Machine-learning estimates, not calculations

| compound | symmetry | case | theory | remark | result |
|---|---|---|---|---|---|
| monoclinic hafnium dioxide | - | Be substituting for Hf next to Ba substituting for Hf (Be_Hf–Ba_Hf) | ML-hybrid DFT (HSE06) | shallow levels aren't counted | trap level Et − Ev (2−/3−) 2.67 eV |
| alpha-Al2O3 | R-3c | Re on Al's site next to interstitial Cr | ML-estimated hybrid DFT (HSE06) | shallow levels aren't counted | acceptor ionization energy (0/1−) 6.39 eV |